Estimated by a model fitted to DFT

* Si, Co–Mn complex (Coᵢ–Mnᵢ): ML-HSE06 E_bind (> 0 is attractive) for neutral pair from neutral constituents 0.75 eV
* AlN, Mn–Sn complex (MnAl–SnAl): surrogate HSE06 (remark: shallow levels aren't counted) donor level (+/0) above Ev 1.78 eV
* β-Ga₂O₃, Lu–Se complex (LuGa–SeO): ML-predicted HSE06 E_bind (> 0 is attractive) for Lu_Ga⁰ + Se_O⁴⁺ -> (Lu_Ga-Se_O)⁴⁺ 0.07 eV
* baddeleyite-type HfO₂, F–K complex (FO–KHf): estimated HSE06 E_bind (> 0 is attractive) for neutral pair from neutral constituents 5.5 eV
* baddeleyite (ZrO₂), Zn–vacancy complex (ZnZr–VZr): estimated HSE06 (remark: shallow levels aren't counted) acceptor level (0/−) above Ev 1.35 eV
* low quartz (SiO₂), F–Na complex (FO–NaSi): ML-estimated HSE06 (remark: shallow levels aren't counted) acceptor level (0/−) below Ec 5.45 eV
* sapphire (Al₂O₃), vacancy–Na complex (V_O–Naᵢ): ML-HSE06 E_bind (> 0 is attractive) for V_O⁰ + Naᵢ⁺ -> (V_O-Naᵢ)⁺ 0.99 eV
* Ge, Bi–N complex (BiGe–NGe): ML-estimated HSE06 E_bind (> 0 is attractive) for neutral pair from neutral constituents 1.69 eV